1. Co3FeAl12Si4O24(BO3)4 [Pm, no. 6]: ML-r2SCAN+U shifted to the HSE06 gap predicted onset above band gap 1.603 eV